Cd2Rb3F7 [I4/mmm, no. 139] / ML-r²SCAN / effective hole mass: 1.9 m_e
monolayer PdS2 on CoSi2(111) / ML-r2SCAN+rVV10 with HSE06 band edges (remark: this method failed a lab check) / electron injection barrier: 0.8 eV